Estimates, from a fitted model

compound | ML-estimated heat of formation [eV/atom]
Se3Bi -0.22
Ga9Co13 -0.23
ErMo8 0.00
LiHPt2O5 -1.00
Ce5Pt3 -0.95
NdSeF (Pbcm) -3.16
Sm5Hg3 -0.46
FI -0.87